Estimates, from a fitted model

Columns: ML-estimated shear modulus G [GPa]; ML-estimated Young's modulus [GPa]; ML-estimated atomic volume [Å³/atom]
Si3AlCN, 109 260 12.79
Tm1.98Lu0.02O3, 69 182 14.45
MgCl0.3F1.7 (space group P4_2/mnm), 45.6 113 12.43
Al3Pd, 57 154 15.76
Zn2Ge, 36.2 91 17.98
SiC0.8136Au0.2034B0.015, 99 242 12.08
MnSb0.26Sn0.74Ir2, 73 191 15.64
NiMo2C, 122 325 11.73
Ca0.99Sr0.01CO3, 34.2 84 11.83
AsTiV, 75 197 15.08
Sm2Ti2Se7 (space group Fd-3m), 33.1 83 23.2
Co9C7, 99 260 8.75
Mg0.98Zn0.02H2O2, 37.3 89 8.18
Ta3.88Nb1.12Si3, 127 321 15.69
Na0.968Eu0.032Al0.99Mg0.01Si2O6, 84 205 10.09
Eu4TiCo3O12, 75 197 11.50
Mn2GeN4, 69 173 11.71
Mn2AlC, 93 224 11.31
Ti6AlSbC4, 116 276 12.92
Mn2.43Fe0.1175Zn0.3525Ca0.12Al1.98Si3O12, 96 235 9.84
HfO, 132 314 12.10
LaGa0.87Ge1.13, 43.4 109 23.2
Gd2Sm2CaO7 (space group I4/mmm), 68 166 14.54
Ca2MnMoO6, 62 156 11.94
MoC, 238 546 10.25
CuAuS, 17.0 44.3 18.17
Bi3Ge2ClO8, 33.3 82 16.05
Sr0.009Ti0.885Cu0.103O0.0018, 45.7 119 17.05
Cu3Al2Si3O12, 88 231 9.64
Cd2Si, 33.3 83 21.9
EuSi3 (space group Pm-3m), 54 129 18.38
Ti6SiAlN4, 127 312 11.58